Learned estimates of DFT results:

ML-DFT (r2SCAN) predicts that RhNiIn3Zn3MgLa [P-42m] has a colour CIELAB (L*) of 79.9. ML-DFT (r2SCAN) predicts that Be13Y [Fm-3c] has a colour CIELAB (L*) of 74.1. ML-DFT (r2SCAN) gives Au5Ag4MnBa9 [Cmmm] a colour CIELAB (L*) of 69.8. ML-DFT (r2SCAN) gives LaPtSiO [P4/nmm] a colour CIELAB (L*) of 64.2. ML-DFT (r2SCAN) predicts that CoY6As2 [P-62m] has a colour CIELAB (L*) of 70.3. ML-DFT (r2SCAN) gives Ti4SnC2Ge [P-6m2] a colour CIELAB (L*) of 75.6. ML-DFT (r2SCAN) predicts that SnGa2Rh [Cmcm] has a colour CIELAB (L*) of 81.6. ML-DFT (r2SCAN) gives Cu6HfBa3As8 [C2/c] a colour CIELAB (L*) of 69.5. ML-DFT (r2SCAN) predicts that Ag6Cu5Al9Mg [Imm2] has a colour CIELAB (L*) of 86.5. ML-DFT (r2SCAN) gives Pt17Ru2TiHf2 [Imm2] a colour CIELAB (L*) of 83.4. ML-DFT (r2SCAN) predicts that RuMgBa2C [Cmm2] has a colour CIELAB (L*) of 73.1. ML-DFT (r2SCAN) predicts that Sn4NiCu3Sr2 [P-4m2] has a colour CIELAB (L*) of 75.5. ML-DFT (r2SCAN) predicts that SiGe3Te4Ir8 [Pbcm] has a colour CIELAB (L*) of 75.6. ML-DFT (r2SCAN) gives ScTi2C2 [C2/c] a colour CIELAB (L*) of 68.7. ML-DFT (r2SCAN) gives Cr [P6_3/mmc] a colour CIELAB (L*) of 80.9. ML-DFT (r2SCAN) gives Hf4Ir2Ga3 [P-3m1] a colour CIELAB (L*) of 77.0. ML-DFT (r2SCAN) gives MgPtGa2 [Cmcm] a colour CIELAB (L*) of 80.4. ML-DFT (r2SCAN) gives Sc23Cu5SbAu15 [I4/mcm] a colour CIELAB (L*) of 70.8. ML-DFT (r2SCAN) gives NbZr2BO [P4/mmm] a colour CIELAB (L*) of 78.1. ML-DFT (r2SCAN) predicts that Ca2AuZn2P3 [P63/mmc] has a colour CIELAB (L*) of 68.5. ML-DFT (r2SCAN) predicts that SnAgGa3Sr8Sb3 [I-4m2] has a colour CIELAB (L*) of 69.3. ML-DFT (r2SCAN) predicts that Al9In9Ru4N2 [Pmm2] has a colour CIELAB (L*) of 78.0. ML-DFT (r2SCAN) gives Mg3Cu7Sr2 [P2/m] a colour CIELAB (L*) of 87.5. ML-DFT (r2SCAN) predicts that Zr11Sb5 [I422] has a colour CIELAB (L*) of 75.0. ML-DFT (r2SCAN) gives CuPtNiSc [Pmmm] a colour CIELAB (L*) of 83.8. ML-DFT (r2SCAN) predicts that MgThCa2S4 [P2/m] has a colour CIELAB (L*) of 38.5. ML-DFT (r2SCAN) gives Ga2Zn15Ca10Li3 [P6_3/mmc] a colour CIELAB (L*) of 85.0. ML-DFT (r2SCAN) predicts that Al8AgPd7Rh8 [Cm] has a colour CIELAB (L*) of 80.2. ML-DFT (r2SCAN) gives IrMnNbSi [F-43m] a colour CIELAB (L*) of 77.2. ML-DFT (r2SCAN) predicts that InGaO2 [R-3m] has a colour CIELAB (L*) of 67.4. ML-DFT (r2SCAN) predicts that Hf5Zr5Nb2P4N4 [P3m1] has a colour CIELAB (L*) of 77.4. ML-DFT (r2SCAN) predicts that Mn2La [Fd-3m] has a colour CIELAB (L*) of 81.4.